Machine-learning estimates, not calculations

| compound | functional | remark | W_sep [J m⁻²] |
|---|---|---|---|
| Sr2Nb2O7(010) with a PbF2(110) overlayer | ML-predicted r2SCAN+rVV10 | - | 0.99 |
| IrO2(110) with a Rh(111) overlayer | ML-predicted r2SCAN+rVV10 | - | 2.54 |
| Pm-3m SrZrO3(100) on Pnnm FeAs2(101) | ML-predicted r2SCAN+rVV10 | - | 1.3 |
| Fm-3m Co2FeAl(110) on Fm-3m Au(100) | ML-predicted r2SCAN+rVV10 | - | 3.37 |
| Te(10-10) with a Ta(100) overlayer | ML-predicted r2SCAN+rVV10 | this method failed a lab check: work of separation | 3.65 |
| R-3m Y2C(0001) on R-3m Bi2Te3(0001) | ML-predicted r2SCAN+rVV10 | this method failed a lab check: work of separation | 1.96 |
| PaN(100) with a ThN(100) overlayer | ML-predicted r2SCAN+rVV10 | - | 3 |
| Ta(100) with an InBi(001) overlayer | ML-predicted r2SCAN+rVV10 | - | 2.56 |
| cubic HfO2(111) with a Hf5Ge3(10-10) overlayer | ML-predicted r2SCAN+rVV10 | this method failed a lab check: work of separation | 1.96 |
| PdCoO2(0001) with a tetragonal MoO2(100) overlayer | ML-predicted r2SCAN+rVV10 | - | 2.38 |
| P63/mmc Pt2B(0001) on R3m CsGeI3(11-20) | ML-predicted r2SCAN+rVV10 | this method failed a lab check: work of separation | 1.13 |
| NaHF2(01-12) with a TaO2(101) overlayer | ML-predicted r2SCAN+rVV10 | this method failed a lab check: work of separation | 1.28 |
| Ta2C(10-10) with a FeNi(100) overlayer | ML-predicted r2SCAN+rVV10 | - | 5.4 |
| PmPo(100) with a δ-NbN(100) overlayer | ML-predicted r2SCAN+rVV10 | - | 1.61 |
| Cu2HgSiS4(110) with an AlGaN2(110) [wurtzite (10-10)] overlayer | ML-predicted r2SCAN+rVV10 | - | 0.88 |
| Ba3As2O8(0001) with a hexagonal NbN(10-10) overlayer | ML-predicted r2SCAN+rVV10 | this method failed a lab check: work of separation | 0.47 |
| I4/mmm In(101) on Pm-3m TiTc(110) | ML-predicted r2SCAN+rVV10 | - | 2.86 |
| LaNbO4(010) with a Co2B(110) overlayer | ML-predicted r2SCAN+rVV10 | this method failed a lab check: work of separation | 1.5 |
| Cu3NbS4(110) with a TiAl3(112) overlayer | ML-predicted r2SCAN+rVV10 | this method failed a lab check: work of separation | 1.31 |
| Imma Ca3GeO(011) on P63mc ZnO(0001)A | ML-predicted r2SCAN+rVV10 | - | 3.2 |
| WB2(10-12) with a WC(10-11) overlayer | ML-predicted r2SCAN+rVV10 | - | 4.71 |
| SrSe(100) with a PbSe(111) overlayer | ML-predicted r2SCAN+rVV10 | - | 0.34 |
| Rh2O3(100) with a CaI2(0001) overlayer | ML-predicted r2SCAN+rVV10 | - | 0.53 |
| SrGeTeO6(0001) with an Ag(111) overlayer | ML-predicted r2SCAN+rVV10 | this method failed a lab check: work of separation | 0.4 |